## Ta0.09As0.27Se0.64 glass
ML-r²SCAN+D3 results
remark: a learned potential made the glass
energy of formation (E_form): -0.18 eV/atom

## Ge0.08As0.48Te0.19Se0.25 glass
ML-r²SCAN+D3 results
remark: a learned potential made the glass
energy of formation (E_form): 0.04 eV/atom

## tellurium tantalum oxynitride glass (Ta/(Te+Ta) = 0.39, N/(N+O) = 0.27)
ML-r²SCAN results
remark: a learned potential made the glass
energy of formation (E_form): -1.65 eV/atom

## As0.61Te0.39 glass
ML-r²SCAN+D3 results
remark: a learned potential made the glass
energy of formation (E_form): 0.12 eV/atom